# Output of a DFT surrogate (not first-principles results)

Within ML-r2SCAN meta-GGA, the amorphous SiO2/HfO2 interface with 3.6×10¹⁴ cations per cm² (50% Ba, 50% P) added as an oxide layer (remark: a learned potential made the glass; this method failed a lab check; the HfO2 is largely crystalline) is found to have a threshold voltage shift ΔV_th of -0.846 V.